Task: estimate the ML-r2SCAN with HSE06 band edges result for NbC on β-Ga2O3(-201) (remark: this method failed a lab check).
Answer: electron barrier -0.09 eV

Task: estimate the ML-r2SCAN+rVV10 result for monoclinic Ba₇Sn₇GeAu₁₄S₃₂ (P2₁/c).
Answer: bulk modulus 33.4 GPa

Task: estimate the ML-r2SCAN meta-GGA result for a neutral vacant C site in hexagonal Nb₂CAs (P6₃/mmc) (carbon chemical potential at its upper limit).
Answer: formation energy 1.74 eV

Task: estimate the ML-r2SCAN+rVV10 with HSE06 band edges result for Pt₃Sn(111)/LiYF₄(112).
Answer: electron barrier 4.71 eV

Task: estimate the ML-HSE06 hybrid DFT result for N at the O position in orthorhombic barium silver gold oxide Ba₄AgAuO₆ (Cmcm) (remark: further charges may be stable).
Answer: transition level above valence band (+1/0) 0.71 eV

Task: estimate the ML-r2SCAN+rVV10 result for amorphous Bi–Te (22 at.% Bi and 78 at.% Te) (remark: a learned potential made the glass).
Answer: formation energy -0.01 eV/atom

Q: What does ML-HSE06 hybrid DFT give for hexagonal lanthanum manganese cobalt antimonide LaMn₁₁Co₇Sb₁₉ (P6̄m2)?
A: The predicted band gap is 0.00 eV.

Q: What does ML-r2SCAN meta-GGA give for the Zn–In antisite pair in tetragonal La-Zn-In compound LaZnIn₃ (I4mm) (charge: 0)?
A: The energy to exchange two nearby atoms is 0.19 eV.

Q: What does ML-r2SCAN with HSE06 band edges give for vanadium at the Mg position in orthorhombic radium magnesium oxide RaMg₂O₃ (Immm) (remark: further charges may be stable)?
A: The transition level above valence band (+1/0) is 3.53 eV.

Q: What does ML-HSE06 hybrid DFT give for KTiIO6 (P312) (remark: without LO-TO splitting)?
A: The highest zone-center phonon is 737 cm⁻¹.

Q: What does ML-r2SCAN+rVV10 give for BaZnAs2 (I4/mmm)?
A: The bulk modulus is 54 GPa.

Task: estimate the ML-r2SCAN meta-GGA result for amorphous Si₀.₅₈Al₀.₂₅Mg₀.₁₇Ox (remark: a learned potential made the glass).
Answer: formation energy -2.96 eV/atom

Task: estimate the ML-r2SCAN+rVV10 result for monoclinic barium titanium telluride BaTi₂Te₅ (P2₁/m).
Answer: formation energy -1.11 eV per atom

Task: estimate the ML-r2SCAN meta-GGA result for Zr₂Ni on top of CdSe(0001).
Answer: interface energy -0.67 J/m²

Task: estimate the ML-r2SCAN+rVV10 result for amorphous Si-Al-Ca-O-N (cation ratio Si:Al:Ca = 75:19:6, N/(N+O) = 0.73) (remark: a learned potential made the glass).
Answer: Young's modulus 198 GPa

Task: estimate the ML-r2SCAN+rVV10 with HSE06 band edges result for the Ar(100)/Sb₂Te₃(0001) heterojunction.
Answer: valence offset (film less substrate) -6.17 eV